# Neural-network predictions for real and hypothetical materials (not first-principles results)

[ML-r²SCAN] monoclinic V7Ta5O30 in Pm, monoclinic: electronic permittivity by r2SCAN = 4.46
[ML-HSE06] triclinic Si22Pt3I2O49 in P-1, triclinic (remark: without LO-TO splitting): highest zone-center phonon = 1273 cm⁻¹
[ML-r²SCAN] tetragonal CoGa2Zn2Sc5 in P4/mmm, tetragonal: shear modulus = 53 GPa
[ML-r2SCAN+rVV10] Fm-3m SrTe(100) on Pna21 ZnCl2(010) (remark: this method failed a lab check): work of separation = 0.57 J/m²
[ML-r2SCAN+U, with HSE06's ε∞] orthorhombic ZnTa2MgSb2O12 in Pbcn, orthorhombic: static dielectric constant = 18.8
[ML-r²SCAN] TiSi2/AlN(10-10) Schottky contact: interface energy = 2.16 J/m²
[ML-r2SCAN+rVV10] Fr2Li2P2S6 in C2/m: hole mass = 1.79 m_e
[ML-r²SCAN] amorphous Si55B35Zn10 oxide (remark: a learned potential made the glass): static dielectric constant = 4.22